formula  method  remark  E_form [eV/atom]
amorphous Ta0.58Lu0.33Si0.09O1.736N0.259  ML-r2SCAN+rVV10  a learned potential made the glass  -3.04
amorphous 66.7SiO2–21.2La2O3–12.1MgO (mol%)  ML-r2SCAN+rVV10  a learned potential made the glass  -3.31
amorphous 55CaO–29MgO–16SiO2 (mol%)  ML-r2SCAN+rVV10  a learned potential made the glass  -3.11
amorphous Ge20As12Se68  ML-r2SCAN+rVV10  a learned potential made the glass  -0.13
amorphous 69.7Al2O3–13.8La2O3–16.5SiO2 (mol%)  ML-r2SCAN+rVV10  a learned potential made the glass  -3.30
amorphous Si83Mg14Y3 oxynitride with 5% N  ML-r2SCAN+rVV10  a learned potential made the glass  -2.87
amorphous 96.1Ga2O3–3.9MgO (mol%)  ML-r2SCAN+rVV10  a learned potential made the glass  -2.02
amorphous 76.5SiO2–18.5B2O3–4.9P2O5 (mol%)  ML-r2SCAN+rVV10  a learned potential made the glass  -2.79
amorphous 64.9SnO2–28.7ZnO–6.4Nb2O5 (mol%)  ML-r2SCAN+rVV10  a learned potential made the glass  -1.87
amorphous W62Cu29Hf9  ML-r2SCAN  a learned potential made the glass  0.36
amorphous Ga46As22Te22Ge10  ML-r2SCAN+rVV10  a learned potential made the glass  -0.14
amorphous Al67Ti21Si12 oxide  ML-r2SCAN+rVV10  a learned potential made the glass  -3.20
amorphous 57.7Al2O3–37.4SiO2–4.9P2O5 (mol%)  ML-r2SCAN+rVV10  a learned potential made the glass  -3.08
amorphous Si49Sn38In7Ge6 oxide  ML-r2SCAN+rVV10  a learned potential made the glass  -2.29
amorphous Zn63Sb20Mo17 oxide  ML-r2SCAN+rVV10  a learned potential made the glass  -1.77
amorphous Si0.73Y0.27O1.012N0.569  ML-r2SCAN+rVV10  a learned potential made the glass  -2.48
amorphous 25.5B2O3–20.4Al2O3–35TiO2–19GeO2 (mol%)  ML-r2SCAN+rVV10  a learned potential made the glass  -2.77
amorphous Ge21Te63Si16  ML-r2SCAN+rVV10  a learned potential made the glass  0.03
amorphous Zn0.65Ge0.27Si0.08O1.085N0.177  ML-r2SCAN+rVV10  a learned potential made the glass  -1.58
amorphous Sn42Ga28Fe22In8 oxide  ML-r2SCAN+rVV10  a learned potential made the glass  -1.87
amorphous 45Al2O3–21.7La2O3–33.3ZnO (mol%)  ML-r2SCAN+rVV10  a learned potential made the glass  -3.11
amorphous 76.6TiO2–17SiO2–6.4La2O3 (mol%)  ML-r2SCAN+rVV10  a learned potential made the glass  -3.32
amorphous B0.6Bi0.4O0.614N0.59  ML-r2SCAN+rVV10  a learned potential made the glass  -1.34
amorphous Si32Ge33Se35  ML-r2SCAN+rVV10  a learned potential made the glass  -0.06